ML estimates (not first-principles results).

Crystal	Space group	Case	Method	Remark	Result
amorphous SiO$_2$/HfO$_2$ with a mixed-oxide dipole layer (50% Tm, 50% Th)	-	-	ML-r2SCAN	a learned potential made the glass; this method failed a lab check; the HfO2 is largely crystalline	threshold-voltage change (ΔV$_{TH}$) -0.30 V
Mg$_{11}$In$_{13}$	Cmmm	-	ML-r2SCAN	-	formation energy -0.1 eV atom⁻¹
TiO2	Pbca	interstitial Cu	an ML model of the study of a defect (r2SCAN, against HSE06's band edges, with one trapped carrier's self-interaction removed)	further charges may be stable	defect formation energy (DFE) with E$_F$ at the center of the band gap, under defect-favoring growth conditions 0.3 eV
melt-quenched amorphous Si–Y–Ti–O (20.1 at.% Si, 8.3 at.% Y, 6.2 at.% Ti and 65.3 at.% O)	-	-	ML-r2SCAN+rVV10	a learned potential made the glass	E 82 GPa
α-Bi$_2$Mo$_3$O$_{12}$	-	Mn$_{\mathrm{Mo}}$	ML-HSE06	further charges may be stable	(0/1+) defect level above the top of the valence band 0.7 eV
Sb$_3$Si gate electrode on a-ZrO$_2$, with 4.5 interfacial O atoms per nm²	-	-	ML-r2SCAN	a learned potential made the glass	unrelaxed interfacial separation energy per unit area 2.3 J m⁻²
HfU$_3$BeCuO$_8$	P2$_1$/c	(210) surface plane	ML-r2SCAN	-	vacuum work function 3.0 eV
Ga2Te	P-3m1	(01-11) surface	ML-r2SCAN	-	surface energy 0.2 J m⁻²
junction between AgTa$_{0.75}$Nb$_{0.25}$O$_3$ and KTaO$_3$ (substrate: SrHfO$_3$(001))	-	-	an ML model of a dielectric-dependent hybrid + spin-orbit coupling	this method failed a lab check	conduction band offset ΔE$_c$ (positive if lower in AgTa$_{0.75}$Nb$_{0.25}$O$_3$) 0.2 eV
Ta$_3$Ti$_{12}$Ni$_2$Sn$_2$Ir$_{10}$	I4/mmm	-	ML-PBEsol	-	modulus of elasticity in shear 82 GPa
Er$_{14}$I$_5$Cl$_{15}$	P$\bar{1}$	-	ML-r2SCAN	-	K$_0$ 23 GPa
Ba$_6$Sb$_2$N	Cmce	(110) surface plane	ML-r2SCAN	-	r²SCAN ΔE$_{ads}$(H) -0.8 eV
BaV on amorphous ZrO2	-	-	ML-r2SCAN	a learned potential made the glass; this method failed a lab check	effective metal work function 3.5 eV
melt-quenched amorphous Sn–Ge–Si–O (21 at.% Sn, 7.7 at.% Ge, 4.7 at.% Si and 66.7 at.% O)	-	-	ML-r2SCAN	a learned potential made the glass	static dielectric constant 11
amorphous SiO$_2$/HfO$_2$ with a mixed-oxide dipole layer (50% Li, 50% Yb)	-	-	ML-r2SCAN	a learned potential made the glass; this method failed a lab check; the HfO2 is largely crystalline	threshold-voltage change (ΔV$_{TH}$) -0.65 V
cubic BN(110)/rhombohedral BiAlO$_3$(11$\bar{2}$0) interface	-	-	ML-r2SCAN+rVV10 with HSE06 band edges	-	valence band offset ΔE$_v$ (positive if lower in BiAlO$_3$) 0.9 eV
C15 RbBi$_2$	-	-	ML-r2SCAN	-	plasma frequency ω$_p$ 6.6 eV
Ag$_2$ZnGaS$_4$	P$\bar{6}$	-	ML-HSE06	-	estimated band gap 0.0 eV
amorphous Ta48Sb40Al12 oxide	-	-	ML-r2SCAN	a learned potential made the glass	formation energy per atom (ΔE$_f$) -2.5 eV atom⁻¹
Dy$_4$ZrFe$_{34}$BAs$_6$	R3	-	ML-r2SCAN	-	plasma frequency ω$_p$ 1.9 eV
junction between GaN and Mg$_{0.1875}$Zn$_{0.8125}$O (substrate: ZnO(0001))	-	-	ML-HSE06 + spin-orbit coupling	this method failed a lab check	conduction band offset ΔE$_c$ (positive if lower in GaN) -0.1 eV
Ba$_3$RaTe$_4$	Cmmm	-	ML-r2SCAN and r2SCAN+rVV10	-	total (electronic + ionic) dielectric constant 12
Li$_2$TaNbS$_4$	P$\bar{6}$m2	-	ML-HSE06+D3	-	formation energy -1.5 eV atom⁻¹
Ga2Hg3Sb6Se13S	P-1	-	ML-r2SCAN+rVV10	without LO-TO splitting	maximum zone-center phonon frequency (no LO-TO splitting) 307 cm^-1